Surrogate-model predictions

| Formula | Functional | Remark | Result |
|---|---|---|---|
| LiPd(0001) [P-6m2]/MnPt(110) [P4/mmm] interface | estimated r2SCAN+rVV10 | - | work of separation per unit area 3.37 J/m2 |
| Si(100) [Fd-3m]/AcOCl(001) [P4/nmm] interface | estimated r2SCAN+rVV10 | - | work of separation per unit area 0.49 J/m2 |
| Pmmn TaNi3(100) on Pm-3m YbIn(100) | estimated r2SCAN+rVV10 | - | work of separation per unit area 2.96 J/m2 |
| CuGaSe2(101) [I-42d]/Sr2TiO4(110) [I4/mmm] interface | estimated r2SCAN+rVV10 | - | work of separation per unit area 1.12 J/m2 |
| Co2MnSi(110) [Fm-3m]/SiO2(101) [P4_32_12] interface | estimated r2SCAN+rVV10 | this method failed a lab check: work of separation | work of separation per unit area 1.53 J/m2 |
| Pm-3m NbRh3(100) on Pnma HfSi(110) | estimated r2SCAN+rVV10 | - | work of separation per unit area 4.3 J/m2 |
| YIr2(100) [Fd-3m]/Ba3TiS5(001) [I4/mcm] interface | estimated r2SCAN+rVV10 | this method failed a lab check: work of separation | work of separation per unit area 1.31 J/m2 |
| Ti2Se(010) [Pnnm]/BAs(110) [F-43m] interface | estimated r2SCAN+rVV10 | this method failed a lab check: work of separation | work of separation per unit area 2.16 J/m2 |
| BeO(10-10) [P6_3mc]/PtS(101) [P4_2/mmc] interface | estimated r2SCAN+rVV10 | - | work of separation per unit area 0.38 J/m2 |
| Fe(110)/berlinite-type GaPO4(01−12) | estimated r2SCAN+rVV10 | this method failed a lab check: a work of adhesion's change between two substrates | interface separation energy 1.73 J/m2 |
| MoC(11-20) [P-6m2]/Rh2O3(100) [Pbcn] interface | estimated r2SCAN+rVV10 | this method failed a lab check: work of separation | work of separation per unit area 3.83 J/m2 |
| TaC(100) [Fm-3m]/RhTe(10-11) [P6_3/mmc] interface | estimated r2SCAN+rVV10 | - | work of separation per unit area 1.73 J/m2 |
| Ca(100) [Fm-3m]/TaN(11-20) [P-6m2] interface | estimated r2SCAN+rVV10 | - | work of separation per unit area 2.24 J/m2 |
| Mg(0001)/rutile-type SnO2(110) | estimated r2SCAN+rVV10 | this method failed a lab check: a work of adhesion's change between two substrates | interface separation energy 2.56 J/m2 |
| Be(0001) [P6_3/mmc]/Pd3Te2(110) [Cmcm] interface | estimated r2SCAN+rVV10 | - | work of separation per unit area 2.4 J/m2 |
| Fm-3m YP(100) on I4/mcm SrS2(112) | estimated r2SCAN+rVV10 | this method failed a lab check: work of separation | work of separation per unit area 0.65 J/m2 |
| Y5Si3(10-10) [P6_3/mcm]/TbTe(100) [Fm-3m] interface | estimated r2SCAN+rVV10 | - | work of separation per unit area 1.47 J/m2 |
| P4/n SrBr2(100) on P42/mnm CoF2(101) | estimated r2SCAN+rVV10 | - | work of separation per unit area 0.63 J/m2 |
| SrTl(100) [Pm-3m]/BiInO3(110) [Pna2_1] interface | estimated r2SCAN+rVV10 | this method failed a lab check: work of separation | work of separation per unit area 1.76 J/m2 |
| BaNb4O6(001) [P4/mmm]/Sr4As2O(001) [I4/mmm] interface | estimated r2SCAN+rVV10 | this method failed a lab check: work of separation | work of separation per unit area 1.63 J/m2 |
| Sr2NI(0001) [R-3m]/SrMg2N2(0001) [P-3m1] interface | estimated r2SCAN+rVV10 | - | work of separation per unit area 0.22 J/m2 |
| MgAu(110) [Pm-3m]/CuScO2(10-10) [P6_3/mmc] interface | estimated r2SCAN+rVV10 | this method failed a lab check: work of separation | work of separation per unit area 1.23 J/m2 |
| Im-3m Ta(110) on C2/c LuNbO4(110) | estimated r2SCAN+rVV10 | this method failed a lab check: work of separation | work of separation per unit area 1.53 J/m2 |
| Pd(100) [Fm-3m]/LiGa(100) [Fd-3m] interface | estimated r2SCAN+rVV10 | - | work of separation per unit area 3.65 J/m2 |
| Cu(100) [Fm-3m]/TlBiTe2(10-14) [R-3m] interface | estimated r2SCAN+rVV10 | this method failed a lab check: work of separation | work of separation per unit area 1.47 J/m2 |
| Co2AlSi2(01-11) [P-3m1]/CuI(100) [F-43m] interface | estimated r2SCAN+rVV10 | this method failed a lab check: work of separation | work of separation per unit area 0.78 J/m2 |
| PtSe2(0001) [P-3m1]/MgAl2Se4(0001) [R-3m] interface | estimated r2SCAN+rVV10 | this method failed a lab check: work of separation | work of separation per unit area 0.31 J/m2 |
| Cr3C2(001) [Pnma]/SrNbO3(010) [Pnma] interface | estimated r2SCAN+rVV10 | - | work of separation per unit area 3.54 J/m2 |
| TaMoN(001) [P4/nmm]/Mg3Nb6O11(01-12) [P-3m1] interface | estimated r2SCAN+rVV10 | this method failed a lab check: work of separation | work of separation per unit area 2.07 J/m2 |
| K(110)/N-terminated TaN(0001) (tungsten carbide type) | estimated r2SCAN+rVV10 | this method has passed no lab check, and failed one on pairs that react | interface separation energy 2.01 J/m2 |
| AlO2H(100) [Pnma]/InVO4(010) [Cmcm] interface | estimated r2SCAN+rVV10 | - | work of separation per unit area 0.57 J/m2 |
| LuS(100) [Fm-3m]/Lu2O3(100) [Ia-3] interface | estimated r2SCAN+rVV10 | this method failed a lab check: work of separation | work of separation per unit area 1.26 J/m2 |